Estimated by a model fitted to DFT

With ML-estimated HSE06, we obtain for the N_O-Ti_La complex in hexagonal La2O3 in P-3m1 a binding energy for N_O(-1) + Ti_La(-1) → N_O–Ti_La(-2) of 0.19 eV.
With ML-HSE06, we obtain for Ni at an interstitial site adjacent to an extra Be atom between lattice sites in monoclinic HfO2 in P21/c a binding energy (positive if they attract) (Be_i(0) + Ni_i(-2) → Be_i–Ni_i(-2)) of 0.77 eV.